# Values estimated by a neural network for materials that may not exist (not simulated directly)

Task: estimate the ML-r2SCAN+rVV10 with HSE06 band edges result for a film of NbAs(001) on CaCN2(01-12) (remark: this method failed a lab check).
Answer: φ_Bn 1.65 eV

Q: What does ML-r2SCAN+rVV10 with HSE06 band edges give for a film of HfSi2(021) on Ba2TiO4(10-1) (remark: this method failed a lab check)?
A: The φ_Bn is 1.92 eV.

Task: estimate the ML-r2SCAN+rVV10 with HSE06 band edges result for a film of Mo3Ge(110) on Cu2SnS3(010) (remark: this method failed a lab check).
Answer: φ_Bn -0.03 eV

Task: estimate the ML-r2SCAN+rVV10 with HSE06 band edges result for a film of Ti3AlC2(0001) on CaZnF4(001) (remark: this method failed a lab check).
Answer: φ_Bn 1.12 eV

Task: estimate the ML-r2SCAN+rVV10 with HSE06 band edges result for a film of Zr5Al3C(10-10) on CuSbS2(100) (remark: this method failed a lab check).
Answer: φ_Bn 0.59 eV

Task: estimate the ML-r2SCAN+rVV10 with HSE06 band edges result for a film of YMg(111) on AlPO4(10-10) (remark: this method failed a lab check).
Answer: φ_Bn 0.77 eV

Q: What does ML-r2SCAN+rVV10 with HSE06 band edges give for Pm-3m CuAu3(111) on C2/c Nb2O5(111) (remark: this method failed a lab check)?
A: The φ_Bn is 0.69 eV.

Task: estimate the ML-r2SCAN+rVV10 with HSE06 band edges result for a film of Cu3Au(100) on cubic La2O3(110) (remark: this method failed a lab check).
Answer: φ_Bn 1.70 eV

Task: estimate the ML-r2SCAN+rVV10 with HSE06 band edges result for Fm-3m Pt(111) on Pnma BaBr2(100), fit 2 (remark: this method failed a lab check).
Answer: φ_Bn 2.83 eV

Q: What does ML-r2SCAN+rVV10 with HSE06 band edges give for a film of Nb3Sn(100) on NdN(100) (remark: this method failed a lab check; 4f levels left out)?
A: The φ_Bn is -0.42 eV.

Task: estimate the ML-r2SCAN+rVV10 with HSE06 band edges result for a film of Ta(110) on BaO(100) (remark: this method failed a lab check).
Answer: φ_Bn -0.07 eV

Q: What does ML-r2SCAN+rVV10 with HSE06 band edges give for a film of PdHg(111) on NaBr(100) (remark: this method failed a lab check)?
A: The φ_Bn is 2.28 eV.

Task: estimate the ML-r2SCAN+rVV10 with HSE06 band edges result for a film of Nb3Si(100) on cubic GaN(110) (remark: this method failed a lab check).
Answer: φ_Bn 0.81 eV

Q: What does ML-r2SCAN+rVV10 with HSE06 band edges give for a film of NdCd(100) on BaSi2O5(100), lattice match 2 (remark: this method failed a lab check; 4f levels left out)?
A: The φ_Bn is 0.56 eV.

Q: What does ML-r2SCAN+rVV10 with HSE06 band edges give for P4/mmm CuAu(101) on Fm-3m CaS(100) (remark: this method failed a lab check)?
A: The φ_Bn is 1.18 eV.

Q: What does ML-r2SCAN+rVV10 with HSE06 band edges give for a film of Re(10-11) on OsSi(100) (remark: this method failed a lab check)?
A: The φ_Bn is 0.67 eV.

Task: estimate the ML-r2SCAN+rVV10 with HSE06 band edges result for a film of YNi2(100) on InGaAs2(001) [zincblende (100)] (remark: this method failed a lab check).
Answer: φ_Bn 0.01 eV

Q: What does ML-r2SCAN+rVV10 with HSE06 band edges give for a film of Ni(110) on HgCdO2(11-1), lattice match 2 (remark: this method failed a lab check)?
A: The φ_Bn is 0.05 eV.

Task: estimate the ML-r2SCAN+rVV10 with HSE06 band edges result for a film of FeAl3Si2(001) on YSF(10-10) (remark: this method failed a lab check).
Answer: φ_Bn 0.44 eV

Q: What does ML-r2SCAN+rVV10 with HSE06 band edges give for a film of Pt(111) on LaBO3(011) (remark: this method failed a lab check)?
A: The φ_Bn is 4.61 eV.

Task: estimate the ML-r2SCAN+rVV10 with HSE06 band edges result for a film of LuIr2(110) on BaMg2Sb2(10-11) (remark: this method failed a lab check).
Answer: φ_Bn 0.48 eV

Task: estimate the ML-r2SCAN+rVV10 with HSE06 band edges result for P63/mmc Ti(10-10) on R-3m Ba3As2O8(0001) (remark: this method failed a lab check).
Answer: φ_Bn 0.74 eV

Q: What does ML-r2SCAN+rVV10 with HSE06 band edges give for a film of Cu(111) on hexagonal CdS(11-20) (remark: this method failed a lab check)?
A: The φ_Bn is 0.17 eV.

Task: estimate the ML-r2SCAN+rVV10 with HSE06 band edges result for a film of Ti2O(01-11) on tetragonal BaTiO3(100) (remark: this method failed a lab check).
Answer: φ_Bn 0.16 eV

Q: What does ML-r2SCAN+rVV10 with HSE06 band edges give for I41md NbP(103) on F-43m ZnS(100) (remark: this method failed a lab check)?
A: The φ_Bn is 1.96 eV.

Task: estimate the ML-r2SCAN+rVV10 with HSE06 band edges result for a film of Mo3Ge(100) on KH(100) (remark: this method failed a lab check).
Answer: φ_Bn 0.87 eV

Task: estimate the ML-r2SCAN+rVV10 with HSE06 band edges result for Fm-3m Cu(100) on P63mc CdS(0001)A (remark: this method failed a lab check).
Answer: φ_Bn 0.47 eV

Q: What does ML-r2SCAN+rVV10 with HSE06 band edges give for R-3m Sb(01-15) on R-3 MgPSe3(0001) (remark: this method failed a lab check)?
A: The φ_Bn is 0.64 eV.

Q: What does ML-r2SCAN+rVV10 with HSE06 band edges give for a film of Bi2Ir2O7(111) on Cr2O3(0001) (remark: this method failed a lab check)?
A: The φ_Bn is 2.16 eV.

Q: What does ML-r2SCAN+rVV10 with HSE06 band edges give for a film of PtAl(111) on SiSe2(010) (remark: this method failed a lab check)?
A: The φ_Bn is 0.63 eV.

Task: estimate the ML-r2SCAN+rVV10 with HSE06 band edges result for a film of Cu(111) on NaF(100) (remark: this method failed a lab check).
Answer: φ_Bn 4.02 eV

Task: estimate the ML-r2SCAN+rVV10 with HSE06 band edges result for a film of ThSe(100) on MgBr2(0001), lattice match 2 (remark: this method failed a lab check).
Answer: φ_Bn 0.11 eV